Estimated by a model fitted to DFT

ML-predicted r2SCAN gives Zn migration by the vacancy mechanism in Pt (Fm-3m) (fcc, on Pt's site, paired with a vacancy of Pt) a long-range migration barrier of 1.31 eV. ML-predicted r2SCAN predicts that Ni migration by the interstitial mechanism in Ge (Fd-3m) (diamond-cubic, charge +1) has a kinetic barrier to long-range diffusion of 0.09 eV. ML-predicted HSE06 gives interstitially diffusing La in the +3 charge state in GeO2 (rutile) a kinetic barrier to long-range diffusion of 1.96 eV. ML-r2SCAN gives Lu_i, q = +3 in GaP (F-43m) (zinc-blende) a hopping barrier for long-range diffusion of 1.67 eV. ML-predicted r2SCAN gives Re migration by the vacancy mechanism in HfO2 (P21/c) (monoclinic, on Hf's site, paired with a vacancy of Hf, charge -1) a long-range migration barrier of 3.39 eV. estimated HSE06 predicts that interstitial Au with charge +3 in hafnon, HfSiO4 has a migration barrier of 1.02 eV. estimated r2SCAN predicts that interstitial Si atoms [0] in fluorite CaF2 has a migration energy of 0.85 eV. surrogate HSE06 gives mobile interstitial Ti carrying total charge +4 in CdTe (zinc-blende) a hopping barrier for long-range diffusion of 1.38 eV. ML-r2SCAN gives the Cu_Zn-V_Zn pair carrying total charge -2 in ZnS (F-43m) (zinc-blende) a hopping barrier for long-range diffusion of 1.27 eV. ML-predicted r2SCAN predicts that W on interstitial sites, q = +1 in InGaAs2 (P-4m2) (ordered zinc-blende) has a migration barrier of 0.85 eV. ML-estimated r2SCAN predicts that vacancy-assisted Te on Ni sites (with V_Ni) in NiSi2 (fluorite-type) has a kinetic barrier to long-range diffusion of 3.35 eV. ML-r2SCAN predicts that Fe interstitial, q = +2 in garnet Y3Al5O12 has a migration barrier of 0.78 eV.